Predictions of a model fitted to DFT for known or invented materials (not first-principles results):

ML-DFT (r2SCAN) gives a dilute Sc dopant in silver (Ag) [P6_3/mmc, No. 194] an impurity solution energy relative to its pure element of -0.4 eV.